Surrogate-model predictions

We ran ML-predicted HSE06 hybrid DFT on the (N(O) + Ca(Hf)) complex in ferroelectric orthorhombic hafnium oxide (remark: shallow levels aren't counted) and found that its (-1/0) acceptor level above the valence band is 2.25 eV.